# Machine-learning estimates for possibly hypothetical materials (not simulated directly)

compound; theory; predicted band gap [eV]
chalcopyrite AgGaTe2; ML-evGW0; 1.36